{"formula": "Ba2CaV2O8", "sg": "P-3m1", "xc": "ML-DFT-HSE06", "high-frequency dielectric constant": 3.4}
{"formula": "Na4Al2TaSbO10", "sg": "Pm", "xc": "ML-DFT-r2SCAN", "ε_∞ (r2SCAN)": 3.3}
{"formula": "NaIrS2", "sg": "I4/mmm", "xc": "ML-DFT-r2SCAN", "high-frequency dielectric constant": 10}
{"formula": "CsRbTa4O10F2", "sg": "I-4m2", "xc": "ML-DFT-HSE06", "high-frequency dielectric constant": 3.6}